Formula; Functional; Remark; Effective metal work function [eV]
Co3Pb/amorphous ZrO2, with 2 O/nm² at the interface; ML-r²SCAN; "a learned potential made the glass; this method failed a lab check"; 4.56
largely disordered BaLa/amorphous ZrO2; ML-r²SCAN; "a learned potential made the glass; this method failed a lab check"; 3.51
crystalline IrW/amorphous HfO2; ML-r²SCAN; "a learned potential made the glass; this method failed a lab check"; 4.45
HfY on amorphous SiO2; ML-r²SCAN; "a learned potential made the glass; this method failed a lab check"; 3.21
Zr3Y/amorphous Al2O3; ML-r²SCAN; "a learned potential made the glass; this method failed a lab check"; 3.51
crystalline MoNbN2/amorphous HfSiO4, with 4.5 O/nm² at the interface; ML-r²SCAN; "a learned potential made the glass; this method failed a lab check"; 5.32
crystalline Zr3TiN4 on amorphous Al2O3; ML-r²SCAN; "a learned potential made the glass; this method failed a lab check"; 3.13
crystalline Nb3HfTl4/amorphous HfSiO4, with 7 O/nm² at the interface; ML-r²SCAN; "a learned potential made the glass; this method failed a lab check"; 4.66
crystalline GaNbN2/amorphous ZrO2, with 7 O/nm² at the interface; ML-r²SCAN; "a learned potential made the glass; this method failed a lab check"; 4.92
HfRh/amorphous ZrO2; ML-r²SCAN; "a learned potential made the glass; this method failed a lab check"; 3.81
NiZr/amorphous Al2O3; ML-r²SCAN; "a learned potential made the glass; this method failed a lab check"; 3.72
RhSc/amorphous HfSiO4; ML-r²SCAN; "a learned potential made the glass; this method failed a lab check"; 3.89